Surrogate-model predictions

Formula & Symmetry & System & Theory & Remark & Result \\
\hline
monoclinic HfO2 & P21/c & As_O-Be_Hf pair & ML-estimated HSE06 & shallow levels aren't counted & ε(+3/+1) above the valence band maximum 2.35 eV \\
α-Al2O3 & - & C on the Al sublattice with B occupying one Al site as its nearest neighbour & surrogate HSE06 & shallow levels aren't counted & thermodynamic +2/+1 level above the valence band 0.9 eV \\
4H-SiC & - & Cl_C substitutional defect with O at a site normally held by Si as its nearest neighbour & estimated HSE06 & shallow levels aren't counted & transition level above valence band (+1/0) 2.4 eV \\